| crystal | space group | theory | reflectance at 650 nm [%] |
|---|---|---|---|
| In$_5$La$_{10}$Mg$_2$Pd$_4$ | C2/c | ML-r²SCAN | 56.9 |
| CoGeNi$_2$Pd$_2$ | Cm | ML-r²SCAN | 62.1 |
| NiScSi$_2$ | Cmcm | ML-r²SCAN | 49.7 |
| In$_6$LaSr | Pmm2 | ML-r²SCAN | 66.8 |
| Al$_3$Hf$_5$Te | P6$_3$/mcm | ML-r²SCAN | 51.7 |
| Mg2Cu9Sn | P4/mmm | ML-r²SCAN | 81.3 |
| Pd$_2$Se$_2$Te | P2$_1$/m | ML-r²SCAN | 60.6 |
| Cr$_6$ScZr$_5$ | Immm | ML-r²SCAN | 48.5 |
| CoPb$_2$ | I4/mcm | ML-r²SCAN | 63.8 |
| GaIrLaY | Amm2 | ML-r²SCAN | 54.1 |
| ErCr6Ge6 | P6/mmm | ML-r²SCAN | 50.2 |
| AgGe$_2$Pt | Pmn2$_1$ | ML-r²SCAN | 59.8 |